Surrogate-model predictions

| Compound | Functional | Remark | Interfacial work of separation [J/m²] |
|---|---|---|---|
| P63/mmc Ti(10-11) on Fm-3m Rh(100) | ML-predicted r2SCAN+rVV10 | - | 6.5 |
| orthorhombic BiTi8O7(010) deposited on tetragonal PbClF(001) | ML-predicted r2SCAN+rVV10 | this method failed a lab check: work of separation | 0.8 |
| hexagonal NbSe2(0001) deposited on hexagonal Dy(10-10) | ML-predicted r2SCAN+rVV10 | - | 2.4 |
| Y(0001) deposited on AlF3(10−10) (rhombohedral trifluoride structure) | ML-predicted r2SCAN+rVV10 | this method failed a lab check: a work of adhesion's change between two substrates | 1.8 |